β-Al0.25Ga1.75O3/β-Al0.5In0.5GaO3 on β-Al0.5In0.25Ga1.25O3(−201) by an ML model of a dielectric-dependent hybrid with spin–orbit coupling (remark: this method failed a lab check) -> hole barrier from the first layer into the second -0.38 eV
Ba2NbN3 (C2/c) by ML-r²SCAN+rVV10 -> mean electron effective mass 1.01 electron masses
FeMg₃₀NiO₃₂ (P4/mmm, no. 123) by ML-r²SCAN+U (remark: without LO-TO splitting) -> highest zone-center phonon frequency 637 cm⁻¹
amorphous silicon aluminum oxynitride (Al/(Si+Al) = 0.35, N/(N+O) = 0.42) by ML-r²SCAN+rVV10 (remark: a learned potential made the glass) -> formation energy -2.17 eV/atom
PdPtZn (Cmmm, no. 65) by ML-r²SCAN -> predicted band gap 0.00 eV
O₈Se₃Zn₂ (C2/c, no. 15), absolute temperature 300 K by ML-r²SCAN -> isotopically pure lattice thermal conductivity 1.38 W/(m K)
bilayer SnBi2Te4 by ML-r²SCAN+rVV10 (remark: this method failed a lab check) -> work of separation 0.310 J/m²
amorphous Si₀.₆₉P₀.₁₆K₀.₁₁Na₀.₀₄O₁.₈₆ by ML-r²SCAN+rVV10 (remark: a learned potential made the glass) -> density 2.27 g/cm³
Ag (Fm-3m), dilute Rh solute by ML-r²SCAN -> heat of solution from its element 0.75 eV
(101̄)-oriented FeIrSi₂Y₂ surface (C2/c, no. 15) by ML-r²SCAN -> work function 3.12 eV
Cd₄MgS₅ (P4/n, no. 85) by ML-r²SCAN+rVV10 -> mean lattice thermal conductivity with one isotope of each element at 300 K by the Boltzmann equation in r2SCAN 5.2 W/(m K)
BaZnGeS4 (Ama2) by ML-r²SCAN+rVV10 -> static dielectric constant 8.5
Cu₂RuSn₄ (R3̄m, no. 166) by ML-r²SCAN -> plasma frequency 5.60 eV
GaSnTaO6 (P2/c) by ML-r²SCAN+rVV10 -> hole mass 2.87 m_e
ruthenium (P6₃/mmc, no. 194), dilute Ba impurity by ML-r²SCAN -> heat of solution from its element 6.11 eV
AsIn₂P (P4̄m2, no. 115), Cr_In by ML-r²SCAN+rVV10 with HSE06 band edges (remark: further charges may be stable) -> transition level above valence band (+1/0) 0.27 eV